Machine-learning estimates, not calculations

1. TaAs2 (20-1)/PtAl (110): surrogate r2SCAN+rVV10 work of separation per unit area 2.31 J/m²
2. IrO2 (101)/wurtzite CuI (10-10): surrogate r2SCAN+rVV10 (remark: this method failed a lab check: work of separation) work of separation per unit area 0.75 J/m²
3. R-3m Sb(0001) on Fm-3m K2PdCl6(111): surrogate r2SCAN+rVV10 (remark: this method failed a lab check: work of separation) work of separation per unit area 0.32 J/m²
4. K2SO4 (100)/Sr2Ge (010): surrogate r2SCAN+rVV10 work of separation per unit area 0.66 J/m²
5. ZrRh3 (110)/Cu3Ge (001): surrogate r2SCAN+rVV10 work of separation per unit area 3.53 J/m²
6. CoB (001)/BaZrO3 (100): surrogate r2SCAN+rVV10 (remark: this method failed a lab check: work of separation) work of separation per unit area 1.73 J/m²
7. Cu2HgGeS4 (001)/AlGaAs2 (100) [zincblende (110)]: surrogate r2SCAN+rVV10 work of separation per unit area 0.59 J/m²
8. MoP2 (010)/DyH2 (111): surrogate r2SCAN+rVV10 work of separation per unit area 1.97 J/m²